## Cmcm TaB(010) on F-43m ZnS(110)
ML-r2SCAN+rVV10 with HSE06 band edges results
remark: this method failed a lab check
n-type Schottky barrier height: 1.2 eV

## HfB2(0001) [P6/mmm] on a HfO2(111) [Fm-3m] substrate
ML-r2SCAN+rVV10 with HSE06 band edges results
remark: this method failed a lab check
n-type Schottky barrier height: 1.2 eV

## AuSn(10-11) [P6_3/mmc] on a GaN(100) [F-43m] substrate
ML-r2SCAN+rVV10 with HSE06 band edges results
remark: this method failed a lab check
n-type Schottky barrier height: 0.9 eV

## YAg(100) [Pm-3m] on an InF3(10-14) [R-3c] substrate, fit 2
ML-r2SCAN+rVV10 with HSE06 band edges results
remark: this method failed a lab check
n-type Schottky barrier height: 0.0 eV

## NbN(10-10) [P-6m2] on a MgSe(110) [F-43m] substrate
ML-r2SCAN+rVV10 with HSE06 band edges results
remark: this method failed a lab check
n-type Schottky barrier height: 2.5 eV

## Pm-3m TmTl(111) on Immm RbO(011)
ML-r2SCAN+rVV10 with HSE06 band edges results
remark: this method failed a lab check; 4f levels left out
n-type Schottky barrier height: 1.3 eV

## Ti5Si3(10-10) [P6_3/mcm] on an AgAlO2(10-10) [P6_3/mmc] substrate
ML-r2SCAN+rVV10 with HSE06 band edges results
remark: this method failed a lab check
n-type Schottky barrier height: 0.7 eV

## Pm-3m FeNi3(110) on P42/mnm TiO2(100)
ML-r2SCAN+rVV10 with HSE06 band edges results
remark: this method failed a lab check
n-type Schottky barrier height: 0.5 eV

## Pm-3m CoAl(110) on P63/mmc InGaO3(0001), fit 2
ML-r2SCAN+rVV10 with HSE06 band edges results
remark: this method failed a lab check
n-type Schottky barrier height: -0.2 eV

## LaCd(100) [Pm-3m] on a GeSe(100) [Pnma] substrate
ML-r2SCAN+rVV10 with HSE06 band edges results
remark: this method failed a lab check
n-type Schottky barrier height: 0.3 eV

## Ta(110) [Im-3m] on a Si2CN4(100) [Aea2] substrate
ML-r2SCAN+rVV10 with HSE06 band edges results
remark: this method failed a lab check
n-type Schottky barrier height: 2.8 eV

## P63/mmc Hf(0001) on Fm-3m SrS(100)
ML-r2SCAN+rVV10 with HSE06 band edges results
remark: this method failed a lab check
n-type Schottky barrier height: 0.2 eV

## RhSi(100) [P2_13] on an AlNbO4(001) [C2/m] substrate
ML-r2SCAN+rVV10 with HSE06 band edges results
remark: this method failed a lab check
n-type Schottky barrier height: 0.7 eV

## Cs(100) [Im-3m] on a ZnGa2O4(100) [Fd-3m] substrate
ML-r2SCAN+rVV10 with HSE06 band edges results
remark: this method failed a lab check
n-type Schottky barrier height: 0.2 eV

## Ta(100) [Im-3m] on a CsBr(110) [Pm-3m] substrate
ML-r2SCAN+rVV10 with HSE06 band edges results
remark: this method failed a lab check
n-type Schottky barrier height: 1.2 eV

## P4/mbm Mo3B2(201) on Pnma ThSe2(001), fit 2
ML-r2SCAN+rVV10 with HSE06 band edges results
remark: this method failed a lab check
n-type Schottky barrier height: 0.1 eV

## ZrSi2(001) [Cmcm] on a RbLaSe2(10-14) [R-3m] substrate
ML-r2SCAN+rVV10 with HSE06 band edges results
remark: this method failed a lab check
n-type Schottky barrier height: 1.1 eV

## P63/mmc Ru(0001) on Fm-3m CaTe(100)
ML-r2SCAN+rVV10 with HSE06 band edges results
remark: this method failed a lab check
n-type Schottky barrier height: 0.4 eV

## LaCuO3(11-20) [R-3c] on a PdS2(001) [Pbca] substrate
ML-r2SCAN+rVV10 with HSE06 band edges results
remark: this method failed a lab check
n-type Schottky barrier height: 0.5 eV

## Mo3Ge(111) [Pm-3n] on a PbTe(111) [Fm-3m] substrate
ML-r2SCAN+rVV10 with HSE06 band edges results
remark: this method failed a lab check
n-type Schottky barrier height: -0.4 eV

## TiB2(0001) [P6/mmm] on a MgSc2S4(100) [Fd-3m] substrate
ML-r2SCAN+rVV10 with HSE06 band edges results
remark: this method failed a lab check
n-type Schottky barrier height: 0.3 eV

## Im-3m Ta(110) on Pnma LaFeO3(100)
ML-r2SCAN+rVV10 with HSE06 band edges results
remark: this method failed a lab check
n-type Schottky barrier height: 0.9 eV

## Pm-3m TbHg(110) on F-43m SiGe(110)
ML-r2SCAN+rVV10 with HSE06 band edges results
remark: this method failed a lab check; 4f levels left out
n-type Schottky barrier height: 0.7 eV

## Pm-3m ScAl3(111) on Fmmm Rb2P3(011)
ML-r2SCAN+rVV10 with HSE06 band edges results
remark: this method failed a lab check
n-type Schottky barrier height: 0.9 eV